Sc5InS8 (I-4) was studied in ML-DFT (r2SCAN), where its vibrational part of the static dielectric constant equals 24.1. ZnIn2SnN4 (I-4) was studied in ML-DFT (r2SCAN), where its vibrational part of the static dielectric constant equals 5.1. niobium titanium phosphate (R3c, no. 161) was studied in ML-DFT (r2SCAN), where its vibrational part of the static dielectric constant equals 9.4. NiAl2O4 (P4122) was studied in ML-r2SCAN+U and PBEsol+U, where its vibrational part of the static dielectric constant equals 5.0. Within ML-PBEsol+U, neodymium ruthenate (Fd-3m, no. 227) is found to have a vibrational part of the static dielectric constant of 13.6. Ge1 Li2 Sr1 Te4 (I-42m, no. 121) was studied in ML-DFT (r2SCAN), where its vibrational part of the static dielectric constant equals 5.2. Within ML-DFT (r2SCAN), Ca5 Hf1 O16 Sr1 Ti4 (P-1, no. 2) is found to have a vibrational part of the static dielectric constant of 99. As1 Ca3 N2 Sb1 Sr3 (P21/m, no. 11) was studied in ML-DFT (r2SCAN), where its vibrational part of the static dielectric constant equals 13.3. Within ML-r2SCAN and PBEsol+U, Na2Zn2O3 (I41/amd) is found to have a vibrational part of the static dielectric constant of 7.1. Within ML-DFT (r2SCAN), gallium titanium oxide (Ga4Ti3O12) (P-1, no. 2) is found to have a vibrational part of the static dielectric constant of 26.1. Within ML-DFT (r2SCAN), vanadium indium phosphide (VIn31P32) (P-43m, no. 215) is found to have a vibrational part of the static dielectric constant of 3.01. lutetium copper oxide (LuCuO2) (P63/mmc, no. 194) was studied in ML-DFT (r2SCAN), where its vibrational part of the static dielectric constant equals 5.8. Ca2 Ge3 O8 (C2/m, no. 12) was studied in ML-DFT (r2SCAN), where its vibrational part of the static dielectric constant equals 6.8. Rb3TiF7 (P4/mbm) was studied in ML-r2SCAN+U and HSE06, where its vibrational part of the static dielectric constant equals 6.4. Sb3 Se6 Tl1 (P21/m, no. 11) was studied in ML-r2SCAN and r2SCAN+rVV10, where its vibrational part of the static dielectric constant equals 46. Within ML-r2SCAN+U and HSE06, potassium silver manganese oxide (KAgMnO2) (C2/m, no. 12) is found to have a vibrational part of the static dielectric constant of 4.43. Within ML-r2SCAN and r2SCAN+rVV10, thorium zirconium titanium sulfide (Th2ZrTiS8) (P-1, no. 2) is found to have a vibrational part of the static dielectric constant of 24.8. Within ML-r2SCAN and r2SCAN+rVV10, BaAg2SiTeS3 (P1) is found to have a vibrational part of the static dielectric constant of 6.3. aluminum tungsten nitride (Al2WN4) (I-4, no. 82) was studied in ML-DFT (r2SCAN), where its vibrational part of the static dielectric constant equals 4.55. potassium orthosilicate (P4322, no. 95) was studied in ML-DFT (r2SCAN), where its vibrational part of the static dielectric constant equals 4.53. SrFeAsO5 (C2/c) was studied in ML-r2SCAN+U and HSE06, where its vibrational part of the static dielectric constant equals 9.4. Within ML-r2SCAN and r2SCAN+rVV10, rubidium terbium cadmium telluride (RbTbCdTe3) (Cmcm, no. 63) is found to have a vibrational part of the static dielectric constant of 6.0. Al5In5Ag2Te8S8 (R-3m) was studied in ML-DFT (r2SCAN), where its vibrational part of the static dielectric constant equals 4.10. Within ML-r2SCAN and r2SCAN+rVV10, lead strontium selenide (PbSrSe2) (R-3m, no. 166) is found to have a vibrational part of the static dielectric constant of 33.1. europium(II) hydride (Pnma, no. 62) was studied in ML-r2SCAN and HSE06, where its vibrational part of the static dielectric constant equals 6.7. Within ML-r2SCAN and r2SCAN+rVV10, FrSn3Sb3Te2S6 (C2/m) is found to have a vibrational part of the static dielectric constant of 58. Ba1 Mo2 O11 Te2 (Cmc21, no. 36) was studied in ML-DFT (r2SCAN), where its vibrational part of the static dielectric constant equals 15.1. B3 Be1 Ga1 O7 (P63mc, no. 186) was studied in ML-DFT (r2SCAN), where its vibrational part of the static dielectric constant equals 4.7. Within ML-DFT (r2SCAN), Sc6CrO12 (P-1) is found to have a vibrational part of the static dielectric constant of 34.0. cobalt metagermanate (Pbca, no. 61) was studied in ML-r2SCAN+U and HSE06, where its vibrational part of the static dielectric constant equals 5.1. Within ML-DFT (r2SCAN), Ge3 Na4 O14 Ti3 (P21/m, no. 11) is found to have a vibrational part of the static dielectric constant of 17.2. Within ML-r2SCAN+U and HSE06, gadolinium copper iridium oxide (GdCuIrO6) (P312, no. 149) is found to have a vibrational part of the static dielectric constant of 14.3.